Properties predicted by machine learning for materials that may not exist (not simulated directly).

Formula & Space group & Theory & Minimum plasma frequency [eV] \\
\hline
Y2Al3As & Pmm2 & ML-r2SCAN & 2.7 \\
ordered Sc$_3$TiSi$_{0.75}$Ge$_{0.25}$Ru & #1 & ML-r2SCAN & 1.1 \\